Neither calculated nor measured, every value below is a machine-learned model's estimate of what the named method would find. Some random noise has been added.

Evaluating the E_bind (neutral pair from neutral constituents, > 0 is attractive) for a nearest-neighbor Cl_Ge–Hf_Ge pair in α-germanium with surrogate HSE06 hybrid DFT gives 2.4 eV.
In the case of a complex of a Hf atom occupying a W lattice site and vanadium in an interstitial position in tungstenite (tungsten disulfide) (P6<sub>3</sub>/mmc, No. 194), the E<sub>b</sub> for neutral pair from neutral constituents (positive means attraction) from surrogate HSE06 hybrid DFT is 1.8 eV.
The entry for SrO(001) covered first with 0.38 ML of B and then with In(101) (remark: not checked against measurements) records the surrogate r2SCAN meta-GGA relaxed interfacial work of separation as about 0.7 J/m².
Here the pairwise binding energy for a pair of adjacent defects in 1L-MoSe$_2$ comprising the Al adatom and an added Pd atom on top of the layer (remark: all defects neutral) is given by surrogate HSE06 hybrid DFT as 1.80 eV.
If you need the segregation energy per atom (most stable interface position minus a position inside the semiconductor) for the C_Si substitutional defect placed at the NbAu$_2$-on-Si(001) interface (remark: an idealized interface), surrogate r2SCAN meta-GGA gives -0.5 eV.
